Nb$_{3}$Sn(100) on a PrOI(001) substrate by ML-r2SCAN+rVV10 with HSE06 band edges (remark: this method failed a lab check; 4f levels left out) -> Schottky barrier to the conduction band 0.9 eV
CoSi(110) on a Ge$_{2}$Sb$_{2}$Te$_{5}$(0001) substrate by ML-r2SCAN+rVV10 with HSE06 band edges (remark: this method failed a lab check) -> Schottky barrier to the conduction band 0.1 eV
Co$_{2}$MnSi(110) on a GeSe(001) substrate by ML-r2SCAN+rVV10 with HSE06 band edges (remark: this method failed a lab check) -> Schottky barrier to the conduction band 0.8 eV
LuPd(110) on a cubic HfO$_{2}$(110) substrate by ML-r2SCAN+rVV10 with HSE06 band edges (remark: this method failed a lab check) -> Schottky barrier to the conduction band 1.0 eV
Al(100) on a perovskite CaSnO$_{3}$(001) substrate by ML-r2SCAN+rVV10 with HSE06 band edges (remark: this method failed a lab check) -> Schottky barrier to the conduction band 0.0 eV
Fm-3m Al(111) on I4/mmm La2O2Te(103), fit 4 by ML-r2SCAN+rVV10 with HSE06 band edges (remark: this method failed a lab check) -> Schottky barrier to the conduction band 1.1 eV
Au(110) on a GaSb(100) substrate by ML-r2SCAN+rVV10 with HSE06 band edges (remark: this method failed a lab check) -> Schottky barrier to the conduction band 0.6 eV
LaRh(010) on a FeS$_{2}$(100) substrate by ML-r2SCAN+rVV10 with HSE06 band edges (remark: this method failed a lab check) -> Schottky barrier to the conduction band 0.4 eV
I-4 Zr3Te(100) on R-3m NaHF2(01-12) by ML-r2SCAN+rVV10 with HSE06 band edges (remark: this method failed a lab check) -> Schottky barrier to the conduction band 1.4 eV
Fm-3m NbN(100) on I-42m Cu2CdGeSe4(001) by ML-r2SCAN+rVV10 with HSE06 band edges (remark: this method failed a lab check) -> Schottky barrier to the conduction band 0.0 eV
Ni$_{2}$Si(100) on a RuSi(100) substrate by ML-r2SCAN+rVV10 with HSE06 band edges (remark: this method failed a lab check) -> Schottky barrier to the conduction band 0.4 eV
Hf$_{2}$Si(211) on a LaAsTe(100) substrate by ML-r2SCAN+rVV10 with HSE06 band edges (remark: this method failed a lab check) -> Schottky barrier to the conduction band 0.0 eV
MgPd(110) on a V$_{2}$O$_{5}$(001) substrate by ML-r2SCAN+rVV10 with HSE06 band edges (remark: this method failed a lab check) -> Schottky barrier to the conduction band 0.3 eV
hexagonal C(0001) on a LaTaO$_{4}$(100) substrate by ML-r2SCAN+rVV10 with HSE06 band edges (remark: this method failed a lab check) -> Schottky barrier to the conduction band 2.8 eV
P42/mnm TaO2(100) on P-3m1 CaMg2As2(0001) by ML-r2SCAN+rVV10 with HSE06 band edges (remark: this method failed a lab check) -> Schottky barrier to the conduction band 1.3 eV
P63/mmc AuSn(10-10) on R-3m CdCN2(01-12) by ML-r2SCAN+rVV10 with HSE06 band edges (remark: this method failed a lab check) -> Schottky barrier to the conduction band 2.1 eV
Au(111) on a RbO(011) substrate by ML-r2SCAN+rVV10 with HSE06 band edges (remark: this method failed a lab check) -> Schottky barrier to the conduction band 2.7 eV
monoclinic MoO$_{2}$(010) on a SrSi$_{6}$N$_{8}$(010) substrate by ML-r2SCAN+rVV10 with HSE06 band edges (remark: this method failed a lab check) -> Schottky barrier to the conduction band 2.7 eV
P6/mmm LaCu2(10-11) on Cmce P(010) by ML-r2SCAN+rVV10 with HSE06 band edges (remark: this method failed a lab check) -> Schottky barrier to the conduction band 0.2 eV
VNi$_{3}$(001) on a CaTiSiO$_{5}$(100) substrate by ML-r2SCAN+rVV10 with HSE06 band edges (remark: this method failed a lab check) -> Schottky barrier to the conduction band 0.5 eV
Fm-3m Au(100) on P21/m Bi2In4S9(001) by ML-r2SCAN+rVV10 with HSE06 band edges (remark: this method failed a lab check) -> Schottky barrier to the conduction band 0.8 eV
W$_{2}$B(101) on a SrN$_{6}$(001) substrate by ML-r2SCAN+rVV10 with HSE06 band edges (remark: this method failed a lab check) -> Schottky barrier to the conduction band 2.0 eV
Ta(100) on a LaOBr(001) substrate by ML-r2SCAN+rVV10 with HSE06 band edges (remark: this method failed a lab check) -> Schottky barrier to the conduction band 0.8 eV
CuS$_{2}$(100) on a CaS(100) substrate by ML-r2SCAN+rVV10 with HSE06 band edges (remark: this method failed a lab check) -> Schottky barrier to the conduction band 2.8 eV